A fitted model's guesses for known or invented materials

Formula; Method; Remark; n-type Schottky barrier height [eV]
Nb3Au2 on GaN(0001); ML-r2SCAN with HSE06 band edges; this method failed a lab check; 0.62
PtSi/H-terminated diamond (001); ML-r2SCAN with HSE06 band edges; this method failed a lab check; 4.90
VCoSi on 3C-SiC(110); ML-r2SCAN with HSE06 band edges; this method failed a lab check; 0.46
LaGa2 on InAlAs2(001); ML-r2SCAN with HSE06 band edges; this method failed a lab check; 0.21